Estimates for ideal, clean interfaces

SiO2(110) [I-42d] deposited on monoclinic HfZrO4(001) [ferroelectric hafnia (100)] was studied in estimated r²SCAN+rVV10, where its ideal work of separation equals 2.98 J m⁻².
MgBe2N2(10-11) deposited on ZnSe(100) was studied in estimated r²SCAN+rVV10, where its ideal work of separation equals 0.62 J m⁻².
I41md NbP(101) on C2/m TiO(201) was studied in estimated r²SCAN+rVV10, where its ideal work of separation equals 2.75 J m⁻².
I4/mmm VNi3(112) on R-3c Al2O3(0001) was studied in estimated r²SCAN+rVV10 (remark: this method failed a lab check: work of separation), where its ideal work of separation equals 1.97 J m⁻².
ScB2(11-20) deposited on cubic ZnS(100) was studied in estimated r²SCAN+rVV10 (remark: this method failed a lab check: work of separation), where its ideal work of separation equals 1.94 J m⁻².
a film of Cu(111) on LaInO3(010) was studied in estimated r²SCAN+rVV10 (remark: this method failed a lab check: a work of adhesion's change between two substrates), where its ideal work of separation equals 2 J m⁻².
Within estimated r²SCAN+rVV10, TiRu(110) deposited on V2AlC(0001) is found to have an ideal work of separation of 5.47 J m⁻².
Within estimated r²SCAN+rVV10, Ba(110) on CaF2(111) (fluorite structure) (remark: this method failed a lab check: a work of adhesion's change between two substrates) is found to have an ideal work of separation of 0.41 J m⁻².
ScSb(100) deposited on CrN(100) was studied in estimated r²SCAN+rVV10 (remark: this method failed a lab check: work of separation), where its ideal work of separation equals 1.31 J m⁻².
Within estimated r²SCAN+rVV10, wurtzite CuI(10-10) deposited on cubic SrZrO3(100) is found to have an ideal work of separation of 0.62 J m⁻².
P63/mmc C(0001) on F-43m CdSe(110) was studied in estimated r²SCAN+rVV10 (remark: this method failed a lab check: work of separation), where its ideal work of separation equals 0.25 J m⁻².
Within estimated r²SCAN+rVV10, Pd2Si(10-10) deposited on NbGa3(101) is found to have an ideal work of separation of 3.12 J m⁻².